ML-r2SCAN gives Fr3ZnF5 in I4/mcm an energy of formation of -2.8 eV per atom.
ML-r2SCAN predicts that Mo₃W₄ in I4/m has a predicted band gap of 0.0 eV.
ML-r2SCAN+U gives Fe₄SrBa₅O₁₂ in Cmmm (remark: without LO-TO splitting) a top optical phonon of 678 cm⁻¹.
ML-r2SCAN predicts that Pd₁₆Ga₄HfSm₂La₃ in C2/m has an energy of formation of -0.8 eV per atom.
ML-HSE06 + SOC gives the junction between AlAs and InAsP (12.5% P), pseudomorphic on InP(110) (remark: this method failed a lab check) an electron barrier from the first layer into the second of -0.8 eV.
ML-r2SCAN with HSE06's shift gives amorphous Sb-S-Fe (25 at.% S and 6 at.% Fe, balance Sb) (remark: a learned potential made the glass; this method failed a lab check) a predicted Tauc gap of 0.4 eV.
ML-r2SCAN predicts that Tc₆UTe₈ in R-3 has a bulk modulus of 57 GPa.
ML-r2SCAN with HSE06's shift gives amorphous B63Co37 oxide (remark: a learned potential made the glass; this method failed a lab check) a predicted Tauc gap of 4.3 eV.
ML-r2SCAN predicts that Zn₉Pd₂Y₃ in Immm has a plasma frequency of 3.8 eV.
ML-r2SCAN+rVV10 gives Ba₂Cs₂Te₃ in R-3m a shear modulus of 9 GPa.
ML-r2SCAN predicts that a (-111) slab of RbSO₄F in P-1 has a surface energy of 0.1 J/m².
ML-r2SCAN gives the neutral Va_{Nb} defect in NbAg₃O₄ in C2/c (under niobium-rich conditions) a defect formation energy of 12.0 eV.